Properties predicted by machine learning for real and hypothetical materials:

Compound, Space group, Theory, Shear modulus [GPa]
La2SbO2, I4/mmm, ML-r²SCAN+U, 30.2
Pu4Zr6In5N5, R-3m, ML-DFT-r2SCAN, 65
Au3BeAlSi, P3m1, ML-DFT-r2SCAN, 28.0
PtIn6Ge2O9, Fm-3m, ML-DFT-r2SCAN, 61
Sc6GaS4, Cmcm, ML-DFT-PBEsol, 50
Y3W(PO4)4, P1, ML-DFT-r2SCAN, 44.3
Sc3MgCu2, P4/mmm, ML-DFT-r2SCAN, 37.6
Ba2Ca3O5, Pmmn, ML-DFT-r2SCAN, 46.7